* Cu3P2S19Sc3Y6 (Cmcm): ML-r²SCAN (remark: without LO-TO splitting) maximum zone-center phonon frequency (no LO-TO splitting) 526 cm-1
* Ba2S2Se2Sn (P63/mmc): ML-r2SCAN+rVV10 (remark: without LO-TO splitting) maximum zone-center phonon frequency (no LO-TO splitting) 361 cm-1
* F11In4O (C2221): ML-r2SCAN+U (remark: without LO-TO splitting) maximum zone-center phonon frequency (no LO-TO splitting) 691 cm-1
* AgO4V (C2/c): ML-r²SCAN (remark: without LO-TO splitting) maximum zone-center phonon frequency (no LO-TO splitting) 919 cm-1
* Ba2CoSe4 (I-43m): ML-r²SCAN (remark: without LO-TO splitting) maximum zone-center phonon frequency (no LO-TO splitting) 270 cm-1
* CNNa (Pmmn): ML-r²SCAN (remark: without LO-TO splitting) maximum zone-center phonon frequency (no LO-TO splitting) 2234 cm-1
* Fe5O2F8 (P42/mcm): ML-r2SCAN+U+rVV10 (remark: without LO-TO splitting) maximum zone-center phonon frequency (no LO-TO splitting) 657 cm-1
* C8H6Se6Sr (C2/m): ML-r2SCAN+rVV10 (remark: without LO-TO splitting) maximum zone-center phonon frequency (no LO-TO splitting) 3380 cm-1
* Cr2Si3Zr3 (Cmcm): ML-r²SCAN (remark: without LO-TO splitting) maximum zone-center phonon frequency (no LO-TO splitting) 409 cm-1
* Pb2InPaS6 (P21/c): ML-GGA-PBEsol (remark: without LO-TO splitting) maximum zone-center phonon frequency (no LO-TO splitting) 335 cm-1
* Mg4SeTe3 (Pmn21): ML-r2SCAN+rVV10 (remark: without LO-TO splitting) maximum zone-center phonon frequency (no LO-TO splitting) 292 cm-1
* AlGa4InOs2 (P42nm): ML-r²SCAN (remark: without LO-TO splitting) maximum zone-center phonon frequency (no LO-TO splitting) 355 cm-1
* Ag2AlScSe4 (I-4): ML-r2SCAN+rVV10 (remark: without LO-TO splitting) maximum zone-center phonon frequency (no LO-TO splitting) 353 cm-1
* Al9Ga3Si8 (R-3): ML-r²SCAN (remark: without LO-TO splitting) maximum zone-center phonon frequency (no LO-TO splitting) 395 cm-1
* GaLaMg2O5 (P21/c): ML-r²SCAN (remark: without LO-TO splitting) maximum zone-center phonon frequency (no LO-TO splitting) 737 cm-1
* Ba2Co2O5 (Pbca): ML-r²SCAN (remark: without LO-TO splitting) maximum zone-center phonon frequency (no LO-TO splitting) 693 cm-1